Estimated by a model fitted to DFT

crystal	method	remark	W_sep [J/m²]
film of YPt3(100) (Pm-3m) on SrSnO3(010) (Pnma)	estimated r2SCAN+rVV10	this method failed a lab check: work of separation	3.65
film of Nb2GaC(0001) (P63/mmc) on AgYTe2(101) (P-421m)	estimated r2SCAN+rVV10	this method failed a lab check: work of separation	2.18
Pnma FeB(001) on Fm-3m TbTe(100)	estimated r2SCAN+rVV10	-	1.82
film of CuS(0001) (P63/mmc) on Sb(0001) (R-3m)	estimated r2SCAN+rVV10	-	0.72